Rough figures, taken from calculations and perturbed at random.

For a vertical SrFI/PtTe2 heterostructure of monolayers, we find the approximate r2SCAN+rVV10 with HSE06 band edges electron barrier from the lower sheet into the upper to be about 1.73 eV.
For a system consisting of Be on Ga's site next to a vacancy of Ga in CuAu-I ordered InGaAs2 (P-4m2, an ordered alloy) (remark: Be_Ga–v_Ga(0) can rearrange into a lower defect; the host may rearrange around Be_Ga–v_Ga(0); Be_Ga–v_Ga can rearrange into a lower defect; v_Ga can rearrange into a lower defect), the approximate DFT-HSE06 binding energy (positive if they attract) (Be_Ga(-1) + v_Ga(-1) + 2 h⁺ → Be_Ga–v_Ga(0)) is 0.84 eV.
For reference, the approximate DFT-r2SCAN partition energy (inside Si0.5Ge0.5 less inside Ge) for Be in place of Ge or Si at the interface of Si0.5Ge0.5 on Ge(001) (1.55×10¹⁴ per cm²) (remark: the alloy is an ordered stand-in) is 0.6 eV.
Question: For the cubic CoAl2O4(100)/cubic Ge(100) heterojunction, what is the valence offset (film less substrate) in approximate r2SCAN+rVV10 with HSE06 band edges? Answer: -1.44 eV.
With approximate DFT-r2SCAN, the segregation energy (from the interior of In0.5Ga0.5P) for Bi incorporated on As or P sites at the In0.5Ga0.5P/GaAs(001) heterojunction interface (0.78 x 10^14 cm^-2) is about -0.06 eV.
Note on BN on Mo0.5W0.5Se2 (remark: this method failed a lab check: barrier for holes): hole barrier from the lower sheet into the upper with approximate r2SCAN+rVV10 with HSE06 band edges is about 1.20 eV.
Turning to magnesium occupying Ge or Si lattice sites at the interface of germanium on (110)-oriented silicon (1.59 x 10^14 cm^-2), the approximate DFT-r2SCAN segregation energy (from the interior of Si) amounts to about -0.95 eV.
For the transition level above valence band (-1/-3) of Zn_Ga–V_Ga in IGZO (InGaZnO4) (P2/m, chemically ordered alloy) (remark: the host may rearrange around Zn_Ga–v_Ga(-1)), approximate DFT-r2SCAN yields about 1.09 eV.
The table lists the approximate r2SCAN+rVV10 with HSE06 band edges conduction offset (film less substrate) for Cc Cu2SiSe3(010) on Pm-3m RbCaF3(110) as -2.02 eV.
